# Learned estimates of DFT results for possibly hypothetical materials (not calculations)

[ML-DFT (r2SCAN)] rhombohedral SnZr3O6 [R3]: K0 = 56 GPa
[ML-r2SCAN+rVV10] triclinic C16H8Cl3Cu2O4S4Se4 [P-1]: K0 = 14.9 GPa